Estimated by a model fitted to DFT

{"formula": "tetragonal Hf3Si2(100)/orthorhombic Ag3PSe4(110) interface", "xc": "ML-r²SCAN+rVV10", "remark": "this method failed a lab check: work of separation", "interfacial work of separation [J/m^2]": 2.79}
{"formula": "cubic Pd3Sn(111)/aragonite-type LaBO3(011) interface", "xc": "ML-r²SCAN+rVV10", "remark": "this method failed a lab check: work of separation", "interfacial work of separation [J/m^2]": 0.75}